Machine-learning estimates, not calculations

## BaNb<sub>4</sub>O<sub>6</sub>(001) [P4/mmm] on a silver hexafluoroantimonate (100) [Ia-3] substrate
estimated r2SCAN+rVV10 results
remark: this method failed a lab check: work of separation
work of separation per unit area: 1.61 J m⁻²

## Ba<sub>2</sub>ZrO<sub>4</sub>(001) [I4/mmm] on a SrZn<sub>2</sub>P<sub>2</sub>(0001) [P-3m1] substrate
estimated r2SCAN+rVV10 results
work of separation per unit area: 0.78 J m⁻²

## I4/m Nb5Se4(100) on Pm-3m FeCo(110)
estimated r2SCAN+rVV10 results
work of separation per unit area: 1.83 J m⁻²

## InGaO<sub>3</sub>(11-20) [P6<sub>3</sub>/mmc] on a lithium iodide (100) [Fm-3m] substrate
estimated r2SCAN+rVV10 results
work of separation per unit area: 1.13 J m⁻²

## Fd-3m ZnGa2O4(100) on I4/m Ba2CaWO6(110)
estimated r2SCAN+rVV10 results
work of separation per unit area: 2.08 J m⁻²

## P4/mmm TiAl(101) on Pm-3m LaMg(110)
estimated r2SCAN+rVV10 results
work of separation per unit area: 2.3 J m⁻²

## film of strontium(001) on barium oxide (110)
estimated r2SCAN+rVV10 results
remark: this method failed a lab check: a work of adhesion's change between two substrates
interface separation energy: 0.95 J m⁻²

## LiGa(100) [Fd-3m] on a VTc(110) [Pm-3m] substrate
estimated r2SCAN+rVV10 results
work of separation per unit area: 3.25 J m⁻²

## I41md NbP(101) on P3121 BiPO4(0001)
estimated r2SCAN+rVV10 results
remark: this method failed a lab check: work of separation
work of separation per unit area: 1.2 J m⁻²

## TiTc(100) [Pm-3m] on an yttrium diboride (10-11) [P6/mmm] substrate
estimated r2SCAN+rVV10 results
work of separation per unit area: 4.36 J m⁻²

## cobalt monoboride (001) [Pnma] on a NaErS<sub>2</sub>(10-14) [R-3m] substrate
estimated r2SCAN+rVV10 results
remark: this method failed a lab check: work of separation
work of separation per unit area: 1.27 J m⁻²

## aluminum(111) [Fm-3m] on a Mg<sub>2</sub>PN<sub>3</sub>(100) [Cmc2<sub>1</sub>] substrate
estimated r2SCAN+rVV10 results
remark: this method failed a lab check: work of separation
work of separation per unit area: 1.38 J m⁻²

## OsAl<sub>2</sub>(110) [I4/mmm] on a La<sub>4</sub>O<sub>4</sub>Se<sub>3</sub>(100) [Amm2] substrate
estimated r2SCAN+rVV10 results
work of separation per unit area: 1 J m⁻²

## zirconium pentatelluride (010) [Cmcm] on an iridium(111) [Fm-3m] substrate
estimated r2SCAN+rVV10 results
work of separation per unit area: 1.32 J m⁻²

## Pnnm Pd2B(101) on F-43m ZnS(110)
estimated r2SCAN+rVV10 results
remark: this method failed a lab check: work of separation
work of separation per unit area: 1.08 J m⁻²

## dinickel boride (211) [I4/mcm] on a niobium disilicide (0001) [P6<sub>2</sub>22] substrate
estimated r2SCAN+rVV10 results
work of separation per unit area: 4.3 J m⁻²

## LaRh(010) [Cmcm] on a tin diselenide (0001) [P-3m1] substrate
estimated r2SCAN+rVV10 results
remark: this method failed a lab check: work of separation
work of separation per unit area: 2.32 J m⁻²

## P4/mmm BaNb4O6(001) on I4/mmm In(101)
estimated r2SCAN+rVV10 results
work of separation per unit area: 0.84 J m⁻²

## MgAu(110) [Pm-3m] on a gallium(III) selenide (010) [Cc] substrate
estimated r2SCAN+rVV10 results
remark: this method failed a lab check: work of separation
work of separation per unit area: 1.01 J m⁻²

## Sr<sub>3</sub>BiN(110) [Pm-3m] on a NiSi<sub>3</sub>P<sub>4</sub>(102) [I-42m] substrate
estimated r2SCAN+rVV10 results
work of separation per unit area: 1.18 J m⁻²

## beryllium(10-10) [P6<sub>3</sub>/mmc] on an actinium dihydride (111) [Fm-3m] substrate
estimated r2SCAN+rVV10 results
work of separation per unit area: 1.63 J m⁻²

## Pd<sub>2</sub>B(101) [Pnnm] on a FeNi<sub>3</sub>(111) [Pm-3m] substrate
estimated r2SCAN+rVV10 results
work of separation per unit area: 3.69 J m⁻²

## neodymium monosulfide (100) [Fm-3m] on a trinickel diselenide (10-11) [R32] substrate
estimated r2SCAN+rVV10 results
work of separation per unit area: 1.6 J m⁻²

## tungsten(110) [Im-3m] on a magnesium fluoride (110) [P4<sub>2</sub>/mnm] substrate
estimated r2SCAN+rVV10 results
remark: this method failed a lab check: work of separation
work of separation per unit area: 0.69 J m⁻²